# Learned estimates of DFT results for known or invented materials (not calculations)

[ML-r²SCAN+rVV10] orthorhombic ordered CaTe0.5Se0.5 (Pmmn, #59): mh = 0.58 mₑ
[ML-r²SCAN+rVV10] Sn0.19Ge0.34Te0.47 glass (remark: a learned potential made the glass): energy of formation from the elements = 0.00 eV/atom
[ML-r²SCAN+rVV10] monoclinic In2Sn3F8 (C2/c, #15): me* = 0.86 mₑ
[ML-r²SCAN with HSE06 band edges] orthorhombic ordered Mg0.5Zn0.5O (Pna21, #33), oxygen vacancy, growth conditions giving the lowest defect formation energy (remark: further charges may be stable): energy of defect formation with the Fermi level at the gap centre = 1.32 eV
[ML-DFT (r2SCAN)] tetragonal In3AsS3 (P-421c, #114): ε_elec from r2SCAN = 6.88
[ML-r²SCAN with HSE06 band edges] ScGe/AlN(10-10) (remark: this method failed a lab check): electron injection barrier = 2.34 eV
[ML-DFT (r2SCAN)] CoSe3 (I4/mmm): predicted E_gap = 0.00 eV
[ML-DFT (r2SCAN)] tetragonal ZrCoInAl4 (P4/mmm, #123): predicted E_gap = 0.00 eV
[ML-hybrid DFT (HSE06)] Sb2Te2S (C2/m): predicted E_gap = 0.70 eV
[ML-r²SCAN+rVV10] rhombohedral Ca3Y2Al9Sb7 (R3m, #160): shear modulus = 35.6 GPa
[ML-r²SCAN+rVV10 with HSE06 band edges] monolayer BiOBr on HfTe2 (remark: this method failed a lab check): electron injection barrier = 0.00 eV
[ML-r²SCANh] tetragonal ordered Cd0.5Mg0.5SiP2 (I-4, #82): static dielectric constant κ = 10.5